{"compound": "LiCd", "space_group": "P-6m2", "method": "ML-r²SCAN", "plasma frequency [eV]": 7.0}
{"compound": "Mn2Co(CN)6", "space_group": "P-31m", "system": "evaluated at temperature T = 300 K", "method": "ML-r²SCAN", "lattice contribution to thermal conductivity in the isotopically pure limit [W/(m·K)]": 3.0}
{"compound": "(100) Ta5Zn4Au6 surface", "space_group": "P42/n", "method": "ML-r²SCAN", "specific surface energy [J m⁻²]": 1.6}
{"compound": "CoPd4Al5", "space_group": "P4/mmm", "method": "ML-r²SCAN", "plasma frequency [eV]": 6.3}
{"compound": "MgZnSe2", "space_group": "I-42d", "method": "ML-r2SCAN+rVV10", "shear elastic modulus [GPa]": 22}
{"compound": "Li2Ca4NbAl6N11", "space_group": "P-1", "method": "ML-r²SCAN", "high-frequency relative permittivity": 4.9}
{"compound": "Ir3Si(001) deposited on NbRuSb(110)", "method": "ML-r2SCAN+rVV10 with HSE06 band edges", "remark": "this method failed a lab check", "n-type Schottky barrier height [eV]": 0.4}
{"compound": "Au", "space_group": "Fm-3m", "system": "dilute Se solute", "method": "ML-r²SCAN", "E_sol relative to the pure solute element [eV]": 1.0}